ML-DFT-r2SCAN gives an amorphous SiO₂/HfO₂ gate stack with 75% Be–25% Mo oxide dipole layer (remark: a learned potential made the glass; this method failed a lab check; the HfO2 is largely crystalline) a threshold shift of 0.08 V.
ML-r2SCAN with HSE06 band edges gives B on the P site in lithium beryllium phosphide (LiBeP) in P4/nmm (remark: further charges may be stable) a transition level above valence band (0/-1) of 0.4 eV.
ML-r2SCAN+rVV10 with HSE06 band edges predicts that monolayer WSSe (S side down) on TaN(110) (remark: this method failed a lab check) has an electron barrier of 0.5 eV.
ML-DD-r2SCANH with spin-orbit coupling predicts that NaSrNb₂O₆F in R3c has an estimated band gap of 5.2 eV.
ML-DFT-HSE06 predicts that lanthanum yttrium oxide (LaY₃O₆) in Cm has an estimated band gap of 5.3 eV.
an ML model of a dielectric-dependent hybrid + spin-orbit coupling predicts that the interface of BaₓPb₁₋ₓTiO₃ (x = 0.5) with NaSbO₃ grown on SrTiO₃(001) (remark: this method failed a lab check) has an electron barrier from the first layer into the second of -1.0 eV.
ML-r2SCAN+U+rVV10 gives Rb6Tl3W5Cl27 in I4/mmm a formation energy of -1.5 eV/atom.
ML-DFT-HSE06 predicts that silver praseodymium selenide (Ag₃PrSe₃) in R3̄ (remark: 4f levels left out) has an estimated band gap of 1.7 eV.